Estimates, from a fitted model

The material of interest, Mn2.43Fe0.47Ca0.12Al1.96Tl0.02Si3O12 (No. 230), has an ML-estimated modulus of rigidity of 94 GPa.